Approximate values: calculated results with some random noise added.

Approximate r2SCAN with hybrid band edges | amorphous Si0.6B0.4O1.8 on GaN (remark: a learned potential made the glass; this method failed a lab check: barrier for electrons) | electron barrier | 4.9 eV
Q: What is the approximate r2SCAN+rVV10 with HSE06 band edges electron barrier for the Ni(001)/Hf-terminated SrHfO3(101) interface? A: 2.34 eV.
With exchange and correlation described by approximate r2SCAN+rVV10 with HSE06 band edges, the electron barrier for the Pb(111)/LaAlO3(10−14) interface is about 1.7 eV.
This section concerns the Tl/InAlP2(110) contact (remark: this method failed a lab check: a barrier's change between two contacts on one III–V crystal; this method failed a lab check: a barrier's change between two nitrides or other such compounds on Si or Ge), whose electron barrier in approximate r2SCAN with HSE06 band edges is about 1.40 eV.
Density functional theory with approximate r2SCAN+rVV10 with HSE06 band edges puts the electron barrier for the cubic LuS(100)/hexagonal CaIn2P2(10-10) interface (remark: this method failed a lab check: a barrier's change between two metals on one substrate) at about 1.6 eV.
